Estimates for ideal, clean interfaces

crystal & theory & remark & work of separation W$_{sep}$ [J/m²] \\
\hline
Cmcm TiSi2(010) on I4/mcm Ta2Ni(110) & ML-r2SCAN+rVV10 & - & 4.88 \\
GaSe(0001) (P6$_{3}$/mmc) covered by cubic RhSi(111) & ML-r2SCAN+rVV10 & this method failed a lab check: work of separation & 1.27 \\
hexagonal perovskite Ba$_{5}$Ta$_{4}$O$_{15}$(0001) covered by hexagonal YCu$_{5}$(0001) & ML-r2SCAN+rVV10 & this method failed a lab check: work of separation & 0.95 \\
orthorhombic LaGaO$_{3}$(001) covered by orthorhombic Ag$_{2}$SO$_{4}$(011) & ML-r2SCAN+rVV10 & - & 1.26 \\
cubic YB$_{6}$(110) covered by cubic BaNbO$_{3}$(110) & ML-r2SCAN+rVV10 & - & 2.7 \\
trigonal MgBr$_{2}$(0001) covered by hexagonal Ta$_{4}$AlC$_{3}$(0001) & ML-r2SCAN+rVV10 & this method failed a lab check: work of separation & 0.17 \\
P4/nmm LiOH(001) on R-3m MgCN2(01-12) & ML-r2SCAN+rVV10 & - & 0.34 \\
rhombohedral InF$_{3}$(10-14) covered by orthorhombic FeSi$_{2}$(010) & ML-r2SCAN+rVV10 & - & 1.58 \\
cubic Laves phase MgCu$_{2}$(100) covered by tetragonal NbP(001) & ML-r2SCAN+rVV10 & - & 3.33 \\
In(101) on ThO2(110) (fluorite structure) & ML-r2SCAN+rVV10 & this method failed a lab check: a work of adhesion's change between two substrates & 0.79 \\
Pm-3n Mo3Si(100) on I41/a ZrGeO4(001) & ML-r2SCAN+rVV10 & this method failed a lab check: work of separation & 1.56 \\
hexagonal NbSe$_{2}$(0001) covered by NaCl-type InTe(110) & ML-r2SCAN+rVV10 & - & 0.51 \\